# Machine-learning estimates for possibly hypothetical materials

Within ML-hybrid DFT (HSE06), Lu$_2$HgSe$_4$ in No. 227 is found to have an estimated band gap of 0.70 eV. Zn2AlTaO6 in P21/c was studied in ML-hybrid DFT (HSE06), where its estimated band gap equals 5.10 eV. Within ML-hybrid DFT (HSE06), CsCl$_2$F in No. 62 is found to have an estimated band gap of 4.42 eV. Within ML-hybrid DFT (HSE06), SrWNF5 in Pmn21 is found to have an estimated band gap of 4.66 eV. RuC$_4$O$_4$ in No. 72 was studied in ML-hybrid DFT (HSE06), where its estimated band gap equals 3.21 eV. Within an ML model of an optimally tuned hybrid with spin-orbit coupling, B$_7$H$_{12}$C$_7$N$_3$ in No. 2 is found to have an estimated band gap of 4.99 eV. Within ML-hybrid DFT (HSE06), C$_4$H$_{11}$GaN$_2$S$_2$ in No. 2 is found to have an estimated band gap of 4.95 eV. Within ML-HSEsol, Al$_4$SnSe$_8$ in No. 160 is found to have an estimated band gap of 0.62 eV. Cs$_3$Na$_2$AlAs$_2$Se in No. 67 was studied in ML-hybrid DFT (HSE06), where its estimated band gap equals 1.92 eV. CsNa$_2$CuS$_2$Sb$_2$ in No. 12 was studied in ML-QSGW, where its estimated band gap equals 1.95 eV. Within ML-hybrid DFT (HSE06), Cu2H14C11S2O7 in P21 is found to have an estimated band gap of 3.01 eV. Within ML-G0W0 with spin-orbit coupling, TaTl$_3$Po$_4$ in No. 217 is found to have an estimated band gap of 1.34 eV. Within ML-hybrid DFT (HSE06), ordered Cs$_{0.5}$Li$_{0.5}$AlTeS in No. 12 is found to have an estimated band gap of 3.23 eV. Mg$_2$(CH$_2$O$_2$N)(BO$_3$) in No. 5 was studied in ML-hybrid DFT (HSE06), where its estimated band gap equals 6.38 eV. LiYO$_2$ in No. 166 was studied in ML-evGW0, where its estimated band gap equals 7.14 eV. Within ML-hybrid DFT (HSE06), SrCN$_3$H$_3$ in No. 176 is found to have an estimated band gap of 4.69 eV. Cu$_4$GeO$_6$ in No. 122 was studied in ML-hybrid DFT (HSE06), where its estimated band gap equals 3.29 eV. P$_8$H$_{20}$Cl$_4$N$_2$Pb in No. 14 was studied in ML-hybrid DFT (HSE06), where its estimated band gap equals 3.50 eV. Within ML-GW (G0W0 from r2SCAN), MgCo2O4 in Fd-3m is found to have an estimated band gap of 2.79 eV. CoPd$_6$Pt in No. 12 was studied in ML-hybrid DFT (HSE06), where its estimated band gap equals 0.00 eV. CaMg$_3$SnN$_4$ in No. 8 was studied in ML-hybrid DFT (HSE06), where its estimated band gap equals 1.93 eV. Ba3Sr2Ag3 in Cmcm was studied in ML-hybrid DFT (HSE06), where its estimated band gap equals 0.00 eV. In$_3$TlO$_6$ in No. 11 was studied in ML-hybrid DFT (HSE06), where its estimated band gap equals 1.74 eV. Within ML-GW (G0W0 from HSE06), ordered SrCa$_3$Zn$_{0.75}$Cd$_{0.25}$O$_5$ in No. 187 is found to have an estimated band gap of 4.95 eV.